Estimated by a model fitted to DFT

{"compound": "cubic Fe(100) on a tetragonal WB(001) substrate", "method": "ML-r2SCAN+rVV10", "work of separation [J/m²]": 4.96}
{"compound": "SiC(111)B (F4̄3m) on a trigonal SnS₂(0001) substrate", "method": "ML-r2SCAN+rVV10", "work of separation [J/m²]": 0.64}
{"compound": "cubic ScPt₃(110) on an orthorhombic GdScO₃(001) substrate", "method": "ML-r2SCAN+rVV10", "remark": "this method failed a lab check: work of separation", "work of separation [J/m²]": 2.34}
{"compound": "rhombohedral CaPtF₆(011̄2) on a hexagonal GaN(112̄0) substrate", "method": "ML-r2SCAN+rVV10", "work of separation [J/m²]": 0.91}
{"compound": "ε-Ni₃N(112̄1) on a NaCl-type PaAs(100) substrate", "method": "ML-r2SCAN+rVV10", "work of separation [J/m²]": 2.99}
{"compound": "monoclinic Nb₂Se(001) on a tetragonal NbP(001) substrate", "method": "ML-r2SCAN+rVV10", "work of separation [J/m²]": 3.14}
{"compound": "P-4m2 HgCdTe2(100) [zincblende (110)] on Pnma LaScO3(100)", "method": "ML-r2SCAN+rVV10", "work of separation [J/m²]": 0.49}
{"compound": "cubic La₂Hf₂O₇(110) on a rhombohedral KLaO₂(101̄4) substrate", "method": "ML-r2SCAN+rVV10", "work of separation [J/m²]": 1.02}